Properties predicted by machine learning for possibly hypothetical materials (not first-principles results).

[ML-r2SCAN+rVV10 with HSE06 band edges] Ba4In2Te2Se5 (P4/mbm), N on Te's site (remark: further charges may be stable): acceptor level (0/-) above E_v = 1.26 eV
[ML-r2SCAN with HSE06 band edges] Bi14O16(SeO4)5 (C2), C on O's site (remark: further charges may be stable): acceptor level (0/-) above E_v = 2.37 eV
[ML-r2SCAN with HSE06 band edges] Zn₃Mo₂O₉ (P2₁/m), Nb at the Mo position (remark: further charges may be stable): acceptor level (0/-) above E_v = 1.06 eV
[ML-r2SCAN with HSE06 band edges] Ag2ZrGe3O9 (P63/m), O vacancy (remark: further charges may be stable): acceptor level (0/-) above E_v = 3.07 eV
[ML-DFT-HSE06] KClO3 (R3m), O vacancy (remark: further charges may be stable): acceptor level (0/-) above E_v = 5.15 eV
[ML-r2SCAN with HSE06 band edges] ordered CdGe₀.₅Si₀.₅P₂ (I4̄), Al at the Si position (remark: further charges may be stable): acceptor level (0/-) above E_v = 0.04 eV
[ML-DFT-HSE06] zirconia (Pbca), Hf at the Zr position (remark: further charges may be stable): acceptor level (0/-) above E_v = 5.47 eV
[ML-r2SCAN+rVV10 with HSE06 band edges] ordered Mg₀.₂₅Cd₀.₇₅S (P4̄3m), Li at the Mg position (remark: further charges may be stable): acceptor level (0/-) above E_v = 0.49 eV
[ML-DFT-HSE06] MgPb(BO₃)₂ (R3̄), B monovacancy (remark: further charges may be stable): acceptor level (0/-) above E_v = 2.65 eV
[ML-DFT-HSE06] Si5O(PO4)6 (R-3), C on O's site (remark: further charges may be stable): acceptor level (0/-) above E_v = 4.48 eV
[ML-r2SCAN+rVV10 with HSE06 band edges] InAl₂As₃ (Cc), Sn at the In position (remark: further charges may be stable): acceptor level (0/-) above E_v = 1.93 eV
[ML-DD-RSH-CAM] Cu(C₄H₄N₂)(SCN) (P2₁), Si at the N position (remark: further charges may be stable): acceptor level (0/-) above E_v = 1.73 eV